These calculated values have been blurred a little, so none is exact

* α-SnO in P4/nmm, complex of the O vacancy and a vacant O site: approximate HSE06 neutral complex dissociation energy 0.7 eV
* hexagonal La2O3 in P-3m1, N on the O sublattice paired with N on the O sublattice at nearest-neighbour distance: approximate HSE06 (remark: a level of N_O–N_O may be missing) binding energy (positive if they attract) (N_O(-1) + N_O(-1) → N_O–N_O(-2)) -0.08 eV
* quartz (SiO2) in P3221, complex of Sn substituting for Si and a single O interstitial at nearest-neighbour separation: approximate HSE06 neutral complex dissociation energy -0.5 eV
* fluorite CaF2, O at a site normally held by F and Y on the Ca sublattice side by side: approximate HSE06 (remark: the host may rearrange around O_F–Y_Ca(+2); the host may rearrange around O_F(+1)) complex binding energy, O_F(+1) + Y_Ca(+1) → O_F–Y_Ca(+2) -0.57 eV
* 4H-SiC, single B atom replacing Si directly beside a single Si vacancy: approximate HSE06 (remark: B_Si–v_Si can rearrange into a lower defect; v_Si can rearrange into a lower defect) association energy for B_Si(-1) + v_Si(-1) → B_Si–v_Si(-2) -0.13 eV
* wurtzite GaN, Ge substituting for Ga with Ca occupying one Ga site as its nearest neighbour: approximate HSE06 Fermi-level-dependent binding energy at the conduction band's bottom 0.51 eV
* wurtzite AlN in P63mc, Ca_Al-Si_Al pair: approximate HSE06 energy lowering upon pairing, Ca_Al(0) + Si_Al(+1) → Ca_Al–Si_Al(+1) 0.45 eV
* c-In2O3, nearest-neighbour configuration of the Ga_In substitutional defect and Sn on the In sublattice: approximate HSE06 neutral complex dissociation energy -0.56 eV
* α-quartz GeO2, Al on Ge's site next to Hf on Ge's site: approximate HSE06 (remark: the host may rearrange around Al_Ge–Hf_Ge(+1)) pair binding energy (Al_Ge(+1) + Hf_Ge(0) → Al_Ge–Hf_Ge(+1)) 0.56 eV
* theta-Al2O3 in C2/m, Ga on Al's site next to Si on Al's site: approximate HSE06 fixed-charge binding energy (q = +1) -0.08 eV
* silicon, Pt_Si-Zn_Si pair: approximate HSE06 energy released by the reaction Pt_Si(+1) + Zn_Si(-1) → Pt_Si–Zn_Si(0) 1.86 eV
* cubic Y2O3 in Ia-3, complex of substitutional nitrogen on the oxygen sublattice and silicon at an yttrium site: approximate HSE06 reaction energy gain for N_O(+2) + Si_Y(+1) → N_O–Si_Y(+3) 1.3 eV
* cubic CdTe, complex of As substituting for Te and substitutional Ag on the Cd site at nearest-neighbour separation: approximate HSE06 (remark: the host may rearrange around Ag_Cd–As_Te(0)) E_B (neutral) 0.78 eV
* zinc-blende GaAs, Te substituting for As and the H interstitial on neighbouring sites: approximate HSE06 binding energy (positive if they attract) (Te_As(+1) + H_i(-1) → Te_As–H_i(0)) 0.55 eV
* monoclinic HfO2, Ba_Hf-S_O complex: approximate HSE06 pair binding energy at total charge 0 2.45 eV
* zinc-blende GaP, nearest-neighbor pair of S on the P site and N substituting for P: approximate HSE06 energy lowering upon pairing, N_P(0) + S_P(+1) → N_P–S_P(+1) 0.12 eV
* β-Ga2O3 in C2/m, nearest-neighbor pair of an extra, interstitial O atom and In on the Ga site: approximate HSE06 E_B (neutral) 0.05 eV
* bulk 2H-WSe2, Se vacancy adjacent to the Se vacancy: approximate HSE06 binding energy (positive if they attract) (v_Se(0) + v_Se(0) → v_Se–v_Se(0)) 0.5 eV
* zinc-blende InP, S_P-V_P complex: approximate HSE06 binding energy at E_F = the valence band's top -0.16 eV
* CuAu-I ordered InGaAs2, single Zn atom replacing Ga with substitutional C on the As site as its nearest neighbour, an ordered alloy: approximate HSE06 binding energy of the neutral pair -0.16 eV
* rutile SnO2 in P42/mnm, nearest-neighbor pair of Ta in place of one Sn atom and Ga substituting for Sn: approximate HSE06 binding energy (positive if they attract) (Ga_Sn(0) + Ta_Sn(+1) → Ga_Sn–Ta_Sn(+1)) 0.3 eV
* sinoite (Si2N2O), nearest-neighbour pair of one B atom in place of a host Si atom and the H interstitial: approximate HSE06 binding energy (positive if they attract) (B_Si(0) + H_i(+1) → B_Si–H_i(+1)) 0.86 eV
* ZnTe in F-43m, nearest-neighbor pair of the tellurium vacancy and the tellurium vacancy: approximate HSE06 (remark: v_Te–v_Te can rearrange into a lower defect; v_Te can rearrange into a lower defect) binding energy (attraction positive) for v_Te(0) + v_Te(+2) → v_Te–v_Te(+2) 1.13 eV
* cubic diamond (C), substitutional S on the C site adjacent to one Si atom in place of a host C atom: approximate HSE06 binding energy at E_F = the conduction band's bottom -0.28 eV